Predictions of a model fitted to DFT

MgTa₂F₁₂ (space group P1)
functional: ML-r2SCAN
band gap pressure coefficient: -19 meV/GPa

MgTiCd₃Po₃O₁₂ (space group Cc)
functional: ML-r2SCAN
predicted smallest direct gap including spin–orbit coupling (SOC): 2.57 eV

Ba₂Zn₃Ta₅ (space group P-4m2)
functional: ML-r2SCAN
lowest volume plasmon energy Ep: 12.2 eV

IrV₃O₉ (space group P-1)
functional: ML-r2SCAN
electron polaron binding energy: 112 meV

Sr₄Hf₃SeN₆ (space group R3)
functional: ML-r²SCAN shifted to the HSE06 gap
birefringence in the long-wavelength limit: 0.060

Sc₄TiBi₂N (space group P-3m1)
functional: ML-r2SCAN
interband imaginary permittivity ε″ at 1.5 eV: 19.7

Mn₂W₅ (space group Cmcm)
functional: ML-r2SCAN
total DOS at the Fermi energy: 0.556 per eV per atom

Zn₉B₂N₈ (space group I4₁22)
functional: ML-r2SCAN
E(VB) − E(VB−1): 0.021 eV

PtAs₂ (space group Pnnm)
functional: ML-r2SCAN
elastic constant C44: 74.7 GPa

Pr₂Au₂Pb (space group P4/mbm)
functional: ML-r2SCAN
interband imaginary permittivity ε″ at 1.5 eV: 25.7

HfZr₂Se₆ (space group P-3m1)
functional: ML-r²SCAN+rVV10 and r²SCAN
mean longitudinal optical phonon energy: 26.3 meV

Be₇(HVO₄)₄(VO₄)₂ (space group P-1)
functional: ML-r2SCAN
density-of-states mass of conduction electrons: 14.1 m₀